Learned estimates of DFT results (not first-principles results):

Formula & Symmetry & Theory & Shear modulus [GPa] \\
\hline
C3 Mg1 Y3 & Pmma, orthorhombic & ML-r2SCAN+rVV10 & 47 \\
Cu1 Li1 Mg1 Sn1 & F$\bar{4}$3m, cubic & ML-GGA-PBEsol & 30 \\
Ag3 Au10 Ca22 Sn2 & Immm, orthorhombic & ML-r²SCAN & 18 \\
Al1 Cr1 Nb1 O7 & Fdd2, orthorhombic & ML-r2SCAN+rVV10 & 39 \\
Au2 Bi2 In2 Re1 & Immm, orthorhombic & ML-r²SCAN & 23 \\
C$_{8}$H$_{3}$BrO$_{4}$Zn & P6$_{3}$/m, hexagonal & ML-r2SCAN+rVV10 & 7 \\
Ag2 In9 Ni4 Sc3 & Pmm2, orthorhombic & ML-r²SCAN & 40 \\
La2 N3 Zn2 & C2/m, monoclinic & ML-r²SCAN & 70 \\
SrAl2GaP3O13 & P21/m & ML-r2SCAN+U & 63 \\
Mn2 O9 Ru1 Sr3 & P$\bar{3}$m1, trigonal & ML-r²SCAN & 98 \\
Al1 Li1 S4 Zn2 & Pmn2$_{1}$, orthorhombic & ML-r²SCAN & 29 \\
Mo1 N6 Nb1 Pd2 Sc5 & P3m1, trigonal & ML-r2SCAN+rVV10 & 113 \\
Ba1 Cd1 F48 K23 Rh7 & P$\bar{1}$, triclinic & ML-r2SCAN+U & 16 \\
Ga1 Nb6 Pt6 Se6 Y1 & P6$_{3}$/mcm, hexagonal & ML-r²SCAN & 43 \\
Ni4TiGeRe4Te2O28 & P312 & ML-r2SCAN+U+rVV10 & 36 \\
Al1 Cu1 Ti2 & Amm2, orthorhombic & ML-r²SCAN & 60 \\